Estimates from a network trained on simulations for known or invented materials (not first-principles results):

Calculations on HfRh on β-Ga2O3(100) with ML-DFT (r2SCAN) yield an energy per unit interface area of -2.92 J m⁻². Calculations on BAs(110) covered by MgB₂ with ML-DFT (r2SCAN) yield an energy per unit interface area of 1.34 J m⁻². With ML-DFT (r2SCAN), we obtain for AlGaN₂(0001̄) covered by Rh₂Ge an energy per unit interface area of 2.13 J m⁻². Calculations on TiCu on InGaP2(110) with ML-DFT (r2SCAN) yield an energy per unit interface area of -0.68 J m⁻². With ML-DFT (r2SCAN), we obtain for AlAs(001) covered by ScAs an energy per unit interface area of 1.06 J m⁻². Calculations on Ge(110) covered by La₄Rh₃ with ML-DFT (r2SCAN) yield an energy per unit interface area of -0.74 J m⁻². With ML-DFT (r2SCAN), we obtain for F-terminated diamond(111) covered by VN an energy per unit interface area of -4.47 J m⁻². Calculations on SiGe(001) covered by Pt₃Sn with ML-DFT (r2SCAN) yield an energy per unit interface area of -0.86 J m⁻². With ML-DFT (r2SCAN), we obtain for In₂AsP(001) covered by Pd₅In₃ an energy per unit interface area of 0.74 J m⁻². Calculations on BAs(001) covered by MgIn with ML-DFT (r2SCAN) yield an energy per unit interface area of 0.21 J m⁻². With ML-DFT (r2SCAN), we obtain for TiAl on ZnSe(110) an energy per unit interface area of 0.34 J m⁻². With ML-DFT (r2SCAN), we obtain for GaAs(001) covered by Ti₃Ir an energy per unit interface area of 0.12 J m⁻². With ML-DFT (r2SCAN), we obtain for Zr3Ir on 6H-SiC(000-1) an energy per unit interface area of 0.59 J m⁻². Calculations on N-terminated diamond(111) covered by Nb₃Pt with ML-DFT (r2SCAN) yield an energy per unit interface area of 4.55 J m⁻². With ML-DFT (r2SCAN), we obtain for NbSi2 on H-terminated diamond(111) an energy per unit interface area of 1.16 J m⁻². With ML-DFT (r2SCAN), we obtain for Si(001) covered by Nb₄N₅, with interfacial Ge an energy per unit interface area of 1.55 J m⁻². With ML-DFT (r2SCAN), we obtain for O-terminated diamond(110) covered by RuGa an energy per unit interface area of 0.67 J m⁻². With ML-DFT (r2SCAN), we obtain for CdSe(0001) covered by Zr an energy per unit interface area of -1.05 J m⁻². Calculations on AlGaAs₂(001) covered by TaNi₂ with ML-DFT (r2SCAN) yield an energy per unit interface area of 1.10 J m⁻². With ML-DFT (r2SCAN), we obtain for Ga₂AsP(001) covered by Nb₃Pt an energy per unit interface area of 0.64 J m⁻². Calculations on 6H-SiC(0001) covered by VPt₂ with ML-DFT (r2SCAN) yield an energy per unit interface area of 1.10 J m⁻². With ML-DFT (r2SCAN), we obtain for Fe3Si on N-terminated diamond(001) an energy per unit interface area of 3.90 J m⁻². With ML-DFT (r2SCAN), we obtain for diamond(001) covered by La₅Si₃ an energy per unit interface area of 3.43 J m⁻². With ML-DFT (r2SCAN), we obtain for RuSb on GaAs(001) an energy per unit interface area of 0.84 J m⁻².